Surrogate-model predictions

With surrogate r²SCAN+rVV10, we obtain for zinc diarsenide (100) on top of aluminum phosphide (100) an interface separation energy of 0.97 J m-2.
With surrogate r²SCAN+rVV10, we obtain for tantalum carbide (100) on top of HfIr3(100) an interface separation energy of 3.98 J m-2.
With surrogate r²SCAN+rVV10, we obtain for P-3m1 Zr5Te6(10-10) on Cmcm ScSi(010) an interface separation energy of 1.27 J m-2.
With surrogate r²SCAN+rVV10, we obtain for P6/mmm NbB2(0001) on P-3m1 SrZn2P2(10-11) (remark: this method failed a lab check: work of separation) an interface separation energy of 2.1 J m-2.
With surrogate r²SCAN+rVV10, we obtain for yttrium dititanate (110) on top of sodium bromide (110) an interface separation energy of 0.48 J m-2.
Calculations on I222 Ag2BaSnSe4(010) on F-43m InP(111)B with surrogate r²SCAN+rVV10 yield an interface separation energy of 1.01 J m-2.
With surrogate r²SCAN+rVV10, we obtain for P63/mmc Ti3SiC2(10-12) on P4/mmm NbRu(101) an interface separation energy of 4.18 J m-2.
With surrogate r²SCAN+rVV10, we obtain for Fm-3m CoSi2(110) on P63/mmc Ta4AlC3(0001) an interface separation energy of 4.55 J m-2.
With surrogate r²SCAN+rVV10, we obtain for PtTe(0001) on top of hafnium disulfide (0001) (remark: this method failed a lab check: work of separation) an interface separation energy of 0.31 J m-2.
Calculations on VIr3(100) on top of YCuS2(100) with surrogate r²SCAN+rVV10 (remark: this method failed a lab check: work of separation) yield an interface separation energy of 2.42 J m-2.
With surrogate r²SCAN+rVV10, we obtain for titanium silicon carbide (0001) on top of tetragonal molybdenum dioxide (101) an interface separation energy of 4.24 J m-2.
Calculations on sodium selenide (111) on top of tin disulfide (0001) with surrogate r²SCAN+rVV10 yield an interface separation energy of 0.29 J m-2.
Calculations on Fddd Sc2Se3(001) on Cc Ga2Se3(010) with surrogate r²SCAN+rVV10 yield an interface separation energy of 1.02 J m-2.
Calculations on aluminum(110) on top of Ni3Sn4(20-1) with surrogate r²SCAN+rVV10 yield an interface separation energy of 2.28 J m-2.
Calculations on aluminum(111) on top of YZn(100) with surrogate r²SCAN+rVV10 yield an interface separation energy of 2.39 J m-2.
With surrogate r²SCAN+rVV10, we obtain for gallium arsenide (100) on top of silver chloride (110) an interface separation energy of 1.1 J m-2.